Values estimated by a neural network for real and hypothetical materials

With ML-r2SCAN+rVV10, we obtain for a neutral bromine vacancy in CsHgBr₃ (R-3c) (at the Br-rich extreme) an E_form of 1.53 eV.

With ML-r2SCAN, we obtain for a neutral actinium vacancy in ThAc₄C₄ (P-3m1) (at the Ac-rich extreme) an E_form of 2.73 eV.

Calculations on a neutral manganese vacancy in Mn₃Ni₃Al₂ (R3m) (at the Mn-rich extreme) with ML-r2SCAN yield an E_form of 0.35 eV.

Calculations on a neutral rhodium vacancy in Sc₆RhN₄ (I4/mmm) (at the Rh-rich extreme) with ML-r2SCAN yield an E_form of 2.01 eV.

With ML-r2SCAN, we obtain for a neutral zinc vacancy in Pr₂Zn₆Si₃ (P-62m) (at the Zn-rich extreme) an E_form of 0.64 eV.

With ML-r2SCAN, we obtain for a neutral manganese vacancy in G-phase MnAl₁₂ (at the Mn-rich extreme) an E_form of 2.42 eV.

Calculations on a neutral Bi vacancy in BiSbSe3 (Pnma) (Bi-rich) with ML-r2SCAN+rVV10 yield an E_form of 2.69 eV.

With ML-r2SCAN, we obtain for a neutral oxygen vacancy in Ca₂CoAsO₆ (P2₁/c) (at the O-rich extreme) an E_form of 3.00 eV.

Calculations on a neutral In vacancy in In3Se4S (P3m1) (In-rich) with ML-r2SCAN yield an E_form of 2.02 eV.

With ML-r2SCAN, we obtain for a neutral lanthanum vacancy in La₅Sn₃As (P6₃/mcm) (at the La-rich extreme) an E_form of 3.11 eV.

With ML-r2SCAN, we obtain for a neutral O vacancy in V4O5 (Cmmm) (O-rich) an E_form of 5.65 eV.

Calculations on a neutral sulfur vacancy in Ag₃AsS₄ (silver tetrathioarsenate) (Pmn2₁) (at the S-rich extreme) with ML-r2SCAN yield an E_form of 0.69 eV.

Calculations on a neutral tungsten vacancy in Ti₆ReWN₈ (Cmmm) (at the W-rich extreme) with ML-r2SCAN yield an E_form of -0.78 eV.

Calculations on a neutral calcium vacancy in Ca₄Sb₃O (I-42m) (at the Ca-rich extreme) with ML-r2SCAN+rVV10 yield an E_form of 4.08 eV.

Calculations on a neutral barium vacancy in BaNi₂In (Pmmn) (at the Ba-rich extreme) with ML-r2SCAN yield an E_form of 2.74 eV.

With ML-r2SCAN, we obtain for a neutral Zr vacancy in ZrSc2Ag2S7 (Pnma) (Zr-rich) an E_form of 7.24 eV.

With ML-r2SCAN, we obtain for a neutral Ti vacancy in Ti3O4 (P63/m) (Ti-rich) an E_form of 2.36 eV.

Calculations on a neutral lanthanum vacancy in La₂Pd₆Cu (Fm-3m) (at the La-rich extreme) with ML-r2SCAN yield an E_form of 4.50 eV.

Calculations on a neutral erbium vacancy in ErCo₂Ge₂ (P4/nmm) (at the Er-rich extreme) with ML-r2SCAN yield an E_form of 4.23 eV.

Calculations on a neutral rhodium vacancy in ThTl₃Zn₇Cd₇Rh₁₄ (Fm-3m) (at the Rh-rich extreme) with ML-r2SCAN yield an E_form of 0.39 eV.

With ML-r2SCAN, we obtain for a neutral magnesium vacancy in Y₁₀ZnMg₃ (P6₃/mmc) (at the Mg-rich extreme) an E_form of 1.50 eV.

Calculations on a neutral sulfur vacancy in LiVS₂ (lithium vanadium disulfide) (P-1) (at the S-rich extreme) with ML-r2SCAN yield an E_form of 2.91 eV.

With ML-r2SCAN, we obtain for a neutral germanium vacancy in Hf₂CdGe₂O₉ (R3) (at the Ge-rich extreme) an E_form of 9.82 eV.

With ML-r2SCAN+U, we obtain for a neutral O vacancy in SnV2O6 (C2/c) (O-rich) an E_form of 3.55 eV.